Within ML-DFT (r2SCAN), a Pd₂CoGe(110) slab in I4/mmm, no. 139 is found to have a work function φ of 4.56 eV.
Within ML-r2SCAN+rVV10, the (110) surface of Cu3GaTe4 in Pmn21 is found to have a work function φ of 5.35 eV.
Within ML-DFT (r2SCAN), the (0001) surface of MnFe6Ni in R-3m is found to have a work function φ of 3.97 eV.
a Mg₈OsNi₂(201̄) slab in C2/m, no. 12 was studied in ML-DFT (r2SCAN), where its work function φ equals 3.40 eV.
Within ML-DFT (r2SCAN), an Y₁₅Hf₂Al₂Si₃N₃(001) slab in P4/nmm, no. 129 is found to have a work function φ of 2.98 eV.
Within ML-DFT (r2SCAN), an ErWN₂(010) slab in Pnma, no. 62 is found to have a work function φ of 3.61 eV.
The (131) surface of Sr5YS6 in C2/m was studied in ML-r2SCAN+rVV10, where its work function φ equals 1.82 eV.
Within ML-DFT (r2SCAN), the (120) surface of Sr6NiZn in Amm2 is found to have a work function φ of 2.59 eV.